Q: What does an ML model of a learned potential give for aluminum tantalum titanium oxynitride glass (Ta/(Al+Ta+Ti) = 0.11, Ti/(Al+Ta+Ti) = 0.06, N/(N+O) = 0.39)?
A: The density is 3.92 g/cm³.

Task: estimate the ML model of a learned potential result for amorphous Ta81Sc19 oxynitride with 28% N.
Answer: density 6.09 g/cm³

Task: estimate the ML model of a learned potential result for As0.35Sb0.1Se0.55 glass.
Answer: density 4.47 g/cm³

Task: estimate the ML model of a learned potential result for amorphous Y57Si38La5 oxynitride with 12% N.
Answer: density 4.41 g/cm³

Task: estimate the ML model of a learned potential result for Ga0.18Si0.07Sb0.28Te0.47 glass.
Answer: density 5.42 g/cm³

Q: What does an ML model of a learned potential give for amorphous Ta40Si36Y24 oxynitride with 36% N?
A: The density is 5.79 g/cm³.

Q: What does an ML model of a learned potential give for Ge0.33Si0.11As0.21S0.35 glass?
A: The density is 3.49 g/cm³.

Task: estimate the ML model of a learned potential result for Ga0.72Y0.28O1.5 glass.
Answer: density 4.54 g/cm³